Estimated by a model fitted to DFT

- disilicon dinitride oxide (Si2N2O) in Cmc2_1, defect pair of a Ge dopant on a Si site and a N vacancy defect: ML-HSE06 hybrid DFT (remark: shallow levels aren't counted) double acceptor level (-/2-) above Ev 5.74 eV
- β-silicon nitride, defect pair of Si on the N site and Fe in an interstitial position: ML-HSE06 hybrid DFT (remark: shallow levels aren't counted) triple acceptor level (2-/3-) above Ev 5.57 eV
- alpha-alumina in R-3c, defect pair of a S dopant on an O site and an Al vacancy defect: estimated HSE06 hybrid DFT (remark: shallow levels aren't counted) transition level (-/3-) above Ev 3.42 eV
- IGZO (InGaZnO4) in P2/m, defect pair of a P dopant on an In site and an In vacancy defect, an ordered alloy: surrogate HSE06 hybrid DFT (remark: shallow levels aren't counted) acceptor ionization energy (0/-) 1.09 eV
- C-type scandium oxide, defect pair of a Br dopant on an O site and a Cd dopant on a Sc site: ML-HSE06 hybrid DFT (remark: shallow levels aren't counted) transition level (0/2-) above Ev 5.37 eV
- 2H-tungsten diselenide, defect pair of a B dopant on a W site and Fe in an interstitial position: surrogate HSE06 hybrid DFT (remark: shallow levels aren't counted) acceptor ionization energy (0/-) 0.3 eV
- hafnon (hafnium silicate), defect pair of a Cl dopant on an O site and a W dopant on a Hf site: ML-HSE06 hybrid DFT (remark: shallow levels aren't counted) double donor level (2+/+) above Ev 3.12 eV
- rutile (titanium dioxide), defect pair of a Mg dopant on a Ti site and a Sn dopant on a Ti site: ML-estimated HSE06 hybrid DFT (remark: shallow levels aren't counted) transition level (0/2-) above Ev 0.47 eV
- HZO (HfZrO4) in Pc, defect pair of a B dopant on a Hf site and interstitial O, an ordered alloy: surrogate HSE06 hybrid DFT (remark: shallow levels aren't counted) acceptor ionization energy (0/-) 1.54 eV
- CuAu-I ordered InGaAs2 in P-4m2, K on In's site next to a vacancy of As, an ordered alloy: surrogate HSE06 hybrid DFT (remark: shallow levels aren't counted) transition level (+/-) above Ev 0.17 eV
- 4H-silicon carbide, defect pair of interstitial C and Cl in an interstitial position: ML-predicted HSE06 hybrid DFT (remark: shallow levels aren't counted) triple donor level (3+/2+) above Ev 0.37 eV
- wurtzite gallium nitride, defect pair of a Sc dopant on a Ga site and Co in an interstitial position: surrogate HSE06 hybrid DFT (remark: shallow levels aren't counted) double donor level (2+/+) above Ev 1.33 eV
- h-BN in P63/mmc, Zn on B's site next to interstitial O: ML-HSE06 hybrid DFT (remark: shallow levels aren't counted) acceptor ionization energy (0/-) 2.17 eV
- HfO2 in Pca21, As on Hf's site next to interstitial H: surrogate HSE06 hybrid DFT (remark: shallow levels aren't counted) transition level (2+/0) above Ev 3.1 eV
- zirconium silicate (ZrSiO4) in I4_1/amd, defect pair of an In dopant on a Si site and an Y dopant on a Zr site: ML-estimated HSE06 hybrid DFT (remark: shallow levels aren't counted) double acceptor level (-/2-) above Ev 1.11 eV
- hexagonal La2O3 in P-3m1, Na on La's site next to interstitial Mn: ML-estimated HSE06 hybrid DFT (remark: shallow levels aren't counted) donor level (+/0) above Ev 2.57 eV